Learned estimates of DFT results for possibly hypothetical materials (not first-principles results)

Crystal	Symmetry	Case	Theory	Remark	Result
MgSiAs2	No. 122	antisite Si on the Mg sublattice (SiMg)	ML-r2SCAN with HSE06 band edges	further charges may be stable	(+1/0) level relative to the valence band maximum 1.26 eV
RhIr3Al4	No. 99	-	ML-DFT (r2SCAN)	-	shear modulus of elasticity 126 GPa
orthorhombic PtGe2(110)/cubic MgAl2O4(111) junction, lattice match 3	-	-	ML-r2SCAN+rVV10	this method failed a lab check	work of separation W_sep 2.13 J m-2
Na2CuP4O12	P-1	-	ML-DFT (r2SCAN)	-	electron effective mass 35 m0
MgS0.4375Te0.5625/Zn0.5Mg0.5Se0.5Te0.5 interface grown on ZnTe(001)	-	-	ML-HSE06 + spin-orbit coupling	this method failed a lab check	conduction band offset Ec(Zn0.5Mg0.5Se0.5Te0.5) − Ec(MgS0.4375Te0.5625) -0.30 eV
β-Ga2O3/β-Al1.25Ga0.75O3 interface grown on β-Ga2O3(−201)	-	-	an ML model of a dielectric-dependent hybrid + spin-orbit coupling	this method failed a lab check	valence band offset Ev(β-Ga2O3) − Ev(β-Al1.25Ga0.75O3) 0.27 eV
RbKSnSeS2	No. 2	-	ML-hybrid DFT (HSE06)	-	predicted E_gap 3.00 eV
CuTe/AlGaN2(000-1)	-	-	ML-r2SCAN with HSE06 band edges	this method failed a lab check	Ec − EF at the interface 2.86 eV
YbGa	Pm-3m	-	ML-DFT (r2SCAN)	without LO-TO splitting	maximum zone-center phonon frequency (no LO-TO splitting) 136 cm^-1
RbBaYCl6	No. 163	-	ML-r2SCAN+rVV10 and HSE06	-	static k value 5.67
Zn3Ga4Ag9Pt2Au6	No. 25	-	ML-hybrid DFT (HSE06)	-	predicted E_gap 0.00 eV
HfCo3	No. 194	-	ML-DFT (r2SCAN)	-	formation energy per atom -0.13 eV/atom
non-crystalline Sn-N (46 at.% N, balance Sn, 2.488 g/cc)	-	-	ML-r2SCAN+rVV10	a learned potential made the glass	E_form 0.11 eV/atom
EuSnBr4	R-3m	(11-20) surface	ML-r2SCAN+rVV10	-	γ_surf 0.22 J m-2
SrZr0.75Sn0.25O3/PbSnO3 interface grown on SrZr0.5Sn0.5O3(001)	-	-	an ML model of a dielectric-dependent hybrid + spin-orbit coupling	this method failed a lab check	conduction band offset Ec(PbSnO3) − Ec(SrZr0.75Sn0.25O3) -2.17 eV
Ra3Eu2In6Sn4P6Ir4	No. 2	Ra vacancy migration, ion charge: 2, path: the easiest	ML-HSE06 on a learned potential's paths	-	diffusion energy barrier 1.64 eV
Au in Pd at 450 K	-	-	ML-DFT (r2SCAN)	-	GB segregation free energy -0.17 eV
ScNiGa2/AlGaN2(10-10)	-	-	ML-DFT (r2SCAN)	-	interfacial energy 0.63 J m-2
non-crystalline scandium silicon yttrium oxide (Sc0.68Si0.3Y0.02O1.65)	-	-	an ML model of a learned potential	-	density (d) 3.43 g/cm³
Rb2Te3	No. 62	(100) surface plane, from the bulk band edges	ML-r2SCAN+rVV10	-	VBM depth below vacuum 4.62 eV
SrZrO3	Pnma	N on O's site	ML-r2SCAN with HSE06 band edges	further charges may be stable	(0/-1) level relative to the valence band maximum 2.13 eV
diamond-structured C(110) with a CuAu(101) overlayer	-	-	ML-r2SCAN+rVV10	this method failed a lab check	work of separation W_sep 2.62 J m-2
NaAg2Sr8Cu2Si4Cl5	No. 166	-	ML-r2SCAN+rVV10	-	predicted E_gap 0.00 eV
BiAl0.25Lu0.75O3/La0.5Y0.5Al0.75Sc0.25O3 on LaScO3(001)	-	-	an ML model of a dielectric-dependent hybrid + spin-orbit coupling	this method failed a lab check	valence band offset Ev(BiAl0.25Lu0.75O3) − Ev(La0.5Y0.5Al0.75Sc0.25O3) 0.91 eV